Estimated by a model fitted to DFT

AlN, Li(i)-Si(Al) associate | estimated HSE | E_b ((Si(Al)-Li(i))^•• from Si(Al)^• + Li(i)^•, isolated defects minus complex): -0.57 eV
InP, O(P)-La(In) associate | ML-estimated HSE (remark: shallow levels aren't counted) | (+/0) charge transition level above the VBM: 1.12 eV
beta-Ga2O3, Mn(i)-B(Ga) associate | estimated HSE | E_b (Fermi level in the middle of the gap, isolated defects minus complex): 0.86 eV
GaN, Cu(i)-Na(Ga) associate | estimated HSE (remark: shallow levels aren't counted) | (0/-) charge transition level above the VBM: 1.63 eV
4H-SiC, H(i)-Mo(C) associate | ML-HSE | E_b ((Mo(C)-H(i))′ from Mo(C)^× + H(i)′, isolated defects minus complex): 0.91 eV
orthorhombic Si2N2O, ruthenium hopping between interstitial positions, +1 charge state | ML-estimated HSE | migration barrier: 0.66 eV
fluorite CaF2, Y(Ca)-Sn(Ca) associate | surrogate HSE | E_b ((Sn(Ca)-Y(Ca))′ from Sn(Ca)′′ + Y(Ca)^•, isolated defects minus complex): 1.23 eV
bixbyite In2O3, F(i)-Li(In) associate | estimated HSE | E_b ((Li(In)-F(i))′′ from Li(In)′ + F(i)′, isolated defects minus complex): 0.4 eV
cubic diamond (C), Mn on C's site next to Ti on C's site | ML-predicted HSE (remark: shallow levels aren't counted) | (3+/2+) charge transition level above the VBM: 0.54 eV
monoclinic ZrO2 (P21/c), V(O)-Na(Zr) associate | surrogate HSE (remark: shallow levels aren't counted) | (2+/+) charge transition level above the VBM: 0.43 eV
molybdenite (MoS2) (P63/mmc), S(i)-O(i) associate | surrogate HSE (remark: shallow levels aren't counted) | (+/0) charge transition level above the VBM: 0.29 eV
CdTe, Sc(Cd)-In(Cd) associate | surrogate HSE | E_b (neutral defects, isolated defects minus complex): -0.22 eV